monoclinic C$_{6}$H$_{10}$CdBr$_{4}$O$_{8}$S$_{2}$ in P2$_{1}$/c
functional: ML-r2SCAN with spin–orbit coupling
SOC-induced spin-splitting parameter α (conduction band): 0.000 eV Å

NaTlCuBr3 in P21/m
functional: ML-r2SCAN with spin–orbit coupling
SOC-induced spin-splitting parameter α (conduction band): 0.000 eV Å

Ca6TaNb2Al3O18 in Pna21
functional: ML-r2SCAN with spin–orbit coupling
SOC-induced spin-splitting parameter α (conduction band): 0.063 eV Å

tetragonal K$_{3}$GdI$_{6}$ in P4/n
functional: ML-r2SCAN with spin–orbit coupling
SOC-induced spin-splitting parameter α (conduction band): 0.000 eV Å

CaSnF5 in P1
functional: ML-r2SCAN with spin–orbit coupling
SOC-induced spin-splitting parameter α (conduction band): 0.069 eV Å

monoclinic C$_{18}$H$_{24}$Br$_{4}$Cl$_{2}$Re$_{8}$ in C2/m
functional: ML-r2SCAN with spin–orbit coupling
SOC-induced spin-splitting parameter α (conduction band): 0.000 eV Å

triclinic C$_{8}$H$_{16}$Ta$_{2}$O$_{8}$S$_{2}$ in P$\bar{1}$
functional: ML-r2SCAN with spin–orbit coupling
SOC-induced spin-splitting parameter α (conduction band): 0.000 eV Å

monoclinic Th$_{2}$Tl$_{4}$IBr$_{4}$Cl$_{7}$ in C2/m
functional: ML-r2SCAN with spin–orbit coupling
SOC-induced spin-splitting parameter α (conduction band): 0.000 eV Å